## calcium fluorochloride (CaClF) in P4/nmm
ML-r2SCAN+rVV10 shifted to the HSE06 gap results
index of refraction at 589 nm for light polarized perpendicular to the c-axis: 1.72

## Ge6H5F in P43212
ML-r2SCAN+rVV10 shifted to the HSE06 gap results
index of refraction at 589 nm for light polarized perpendicular to the c-axis: 3.17

## Ba3Pb2ThO9 in P-3m1
ML-r2SCAN shifted to the HSE06 gap results
index of refraction at 589 nm for light polarized perpendicular to the c-axis: 2.27

## Li4K2BiAs in P-6m2
ML-r2SCAN shifted to the HSE06 gap + SOC results
index of refraction at 589 nm for light polarized perpendicular to the c-axis: 3.17

## Cu2MnTiS4 in I-42m
ML-r2SCAN shifted to the HSE06 gap results
index of refraction at 589 nm for light polarized perpendicular to the c-axis: 3.66

## Sr2AuN in R-3m
ML-r2SCAN shifted to the HSE06 gap results
index of refraction at 589 nm for light polarized perpendicular to the c-axis: 3.70

## Na7PuO6 in R3
ML-r2SCAN shifted to the HSE06 gap results
index of refraction at 589 nm for light polarized perpendicular to the c-axis: 1.82

## Rb2Tl2TiTe4 in P42/mcm
ML-r2SCAN+rVV10 shifted to the HSE06 gap results
index of refraction at 589 nm for light polarized perpendicular to the c-axis: 3.44